A fitted model's guesses for real and hypothetical materials (not simulated directly):

[ML-r²SCAN+rVV10] Rb2TlSbCl6 (space group P-3m1): effective mass of holes = 0.79 m_0
[ML-r²SCAN+rVV10] C32H28P2CuN4O2 (space group P-1): effective mass of holes = 16.5 m_0
[ML-r²SCAN+U] Y4Mg2Ge4MoO18 (space group P-6m2): effective mass of holes = 12.2 m_0
[ML-r²SCAN+rVV10] Ca6Se5S (space group C2/m): effective mass of holes = 0.77 m_0
[ML-r²SCAN] SrHCl3 (space group P21/c): effective mass of holes = 4.7 m_0
[ML-r²SCAN+rVV10] Rb2CuBr2Cl2 (space group Cmce): effective mass of holes = 1.80 m_0
[ML-r²SCAN] AgSb(SO4)2 (space group R-3): effective mass of holes = 3.9 m_0
[ML-r²SCAN+rVV10] Fr4RbKBi2 (space group P-6m2): effective mass of holes = 2.19 m_0
[ML-r²SCAN+U] Mg3Pd2Sn4O14 (space group C2/c): effective mass of holes = 7.0 m_0
[ML-r²SCAN+rVV10] C8H7NO2 (space group P-4): effective mass of holes = 7.1 m_0
[ML-r²SCAN+U] InCo3(AsO4)4 (space group Pm): effective mass of holes = 6.1 m_0
[ML-r²SCAN] Sr3P2S8 (space group P-3m1): effective mass of holes = 0.85 m_0